Surrogate-model predictions

Calculations on a Ti–P defect pair (Ti_Ga–P_Ga) in beta-Ga2O3 [#12] with estimated HSE06 (remark: shallow levels aren't counted) yield a (3+/2+) defect level above the top of the valence band of 2.91 eV.
Calculations on a Li–B defect pair (Li_Ca–B_Ca) in CaF2 [#225] with ML-predicted HSE06 yield a binding energy E_b (> 0 is attractive) for Fermi energy at mid-gap of 0.79 eV.
With ML-predicted HSE06, we obtain for a Ta–P defect pair (Ta_C–P_C) in 4H-SiC (remark: shallow levels aren't counted) a (+/0) defect level above the top of the valence band of 2.62 eV.
Calculations on a La–C defect pair (La_Cd–C_Te) in CdTe with ML-estimated HSE06 (remark: shallow levels aren't counted) yield a (+/-) defect level below the bottom of the conduction band of 1.26 eV.